Machine-learning estimates, not calculations

Formula  Symmetry  System  Theory  Remark  Result
rutile (TiO<sub>2</sub>)  -  La<sub>Ti</sub>–Al<sub>Ti</sub> center  ML-hybrid DFT (HSE06)  shallow levels aren't counted  transition level above valence band (0/-2) 0.76 eV
α-quartz SiO<sub>2</sub>  -  Sn<sub>Si</sub>–Cu<sub>Si</sub> center  estimated hybrid DFT (HSE06)  -  binding energy (positive if they attract) (between neutral defects) 0.47 eV
Al2O3  C2/m  Sn migration by the interstitial mechanism, θ-phase, charge +2  ML-predicted hybrid DFT (HSE06)  -  migration barrier 1.2 eV
ordered Hf<sub>0.5</sub>Zr<sub>0.5</sub>O<sub>2</sub>  No. 7  gold diffusing interstitially, ordered ferroelectric, q=+1  ML-DFT (r2SCAN)  -  migration barrier 1.32 eV
m-ZrO<sub>2</sub>  -  Cu<sub>Zr</sub>–Al<sub>Zr</sub> center  ML-hybrid DFT (HSE06)  shallow levels aren't counted  transition level above valence band (-2/-3) 2.35 eV
C  No. 227  In<sub>C</sub>–B<sub>C</sub> center  ML-estimated hybrid DFT (HSE06)  shallow levels aren't counted  transition level above valence band (+1/0) 0.7 eV
Cu<sub>2</sub>O  No. 224  Ge<sub>Cu</sub>–Ba<sub>Cu</sub> center  ML-predicted hybrid DFT (HSE06)  shallow levels aren't counted  transition level above valence band (+1/0) 1.34 eV
m-HfO<sub>2</sub>  -  Si<sub>Hf</sub>–Na<sub>Hf</sub> center  ML-predicted hybrid DFT (HSE06)  shallow levels aren't counted  transition level above valence band (-3/-4) 5.53 eV
TiC  No. 225  diffusion of the Nb<sub>C</sub>-V<sub>C</sub> complex, rock-salt  ML-predicted DFT (r2SCAN)  -  migration barrier 4.93 eV
YF<sub>3</sub>  No. 62  germanium diffusing interstitially, orthorhombic, q=+2  surrogate hybrid DFT (HSE06)  -  migration barrier 1.38 eV
monoclinic Ga<sub>2</sub>O<sub>3</sub>  -  Se<sub>O</sub>–Ca<sub>Ga</sub> center  ML-predicted hybrid DFT (HSE06)  -  binding energy (positive if they attract) (Ca_Ga(-1) + Se_O(+4) → Ca_Ga–Se_O(+3)) 2.07 eV
GaP  No. 216  diffusion of the N<sub>P</sub>-V<sub>P</sub> complex, zinc-blende, q=-1  ML-DFT (r2SCAN)  -  migration barrier 2.62 eV